Machine-learning estimates for known or invented materials (not simulated directly):

orthorhombic Ca₂CeThAs₄ (Imma) | ML-r2SCAN+rVV10 | shear elastic modulus: 41.9 GPa